W2CrNaO8 in Pnma, #62 / ML-r2SCAN+U / electron effective mass 2.9 m_e
PuRb2Br4H2 in C2/m, #12 / ML-r2SCAN+rVV10 / electron effective mass 23.4 m_e
Hf2Ca3O7 in Ccce, #68 / ML-HSE06 with spin-orbit coupling where it matters, over all directions / electron effective mass 0.74 m_e
B15H14N7 in P21 / ML-r2SCAN+rVV10 / electron effective mass 6.5 m_e
MnU3Ba6K3Te2O20 in P-1, #2 / ML-r2SCAN+U / electron effective mass 25.0 m_e
Ca2P3Br in C2/c, #15 / ML-r2SCAN+rVV10 / electron effective mass 0.51 m_e
C24H31RbN4O16 in P-1 / ML-r2SCAN+rVV10 / electron effective mass 13.8 m_e
OsBaRaO6 in P312, #149 / ML-r2SCAN meta-GGA / electron effective mass 1.17 m_e
S2Br2O11 in Pna21, #33 / ML-r2SCAN+rVV10 / electron effective mass 4.9 m_e
SnCoMg2O6 in P2/m, #10 / ML-r2SCAN+U+rVV10 / electron effective mass 7.8 m_e
Ca6S7 in P21/m, #11 / ML-HSE06 hybrid DFT / electron effective mass 0.58 m_e
Sr2CaB2O6 in C2/m, #12 / ML-r2SCAN+U / electron effective mass 0.56 m_e
GeOsSe in P21/c, #14 / ML-r2SCAN+rVV10 / electron effective mass 0.73 m_e
AlCd2AgO4 in I-42m, #121 / ML-r2SCAN, without spin-orbit coupling, over all directions / electron effective mass 0.242 m_e
NaYRuH6 in P-1 / ML-r2SCAN meta-GGA / electron effective mass 1.00 m_e
AgCuP2F12 in Cm, #8 / ML-r2SCAN meta-GGA / electron effective mass 1.90 m_e